Within ML-r2SCAN+rVV10 shifted to the HSE06 gap, MgSnSb2 in Pna21, orthorhombic is found to have a refractive index n in the crystallographic c direction at λ = 589 nm of 4.1.
Within ML-r2SCAN+rVV10 shifted to the HSE06 gap, CdPaCl6 in P-31m, trigonal is found to have a refractive index n in the crystallographic c direction at λ = 589 nm of 1.8.
Within ML-r2SCAN shifted to the HSE06 gap, ZnP2 in P21/c is found to have a refractive index n in the crystallographic c direction at λ = 589 nm of 3.3.
Within ML-r2SCAN shifted to the HSE06 gap, LaWBO6 in P21/c, monoclinic is found to have a refractive index n in the crystallographic c direction at λ = 589 nm of 2.0.
C6H15NO4 in P-3, trigonal was studied in ML-r2SCAN shifted to the HSE06 gap+SOC, where its refractive index n in the crystallographic c direction at λ = 589 nm equals 1.6.
Within ML-r2SCAN+rVV10 shifted to the HSE06 gap, CdIn2Se4 in I-42m is found to have a refractive index n in the crystallographic c direction at λ = 589 nm of 2.9.
Within ML-r2SCAN shifted to the HSE06 gap, BaTa11Bi5O36 in C2/m, monoclinic is found to have a refractive index n in the crystallographic c direction at λ = 589 nm of 2.3.
AsB3O6 in Pca21, orthorhombic was studied in ML-r2SCAN shifted to the HSE06 gap+SOC, where its refractive index n in the crystallographic c direction at λ = 589 nm equals 1.8.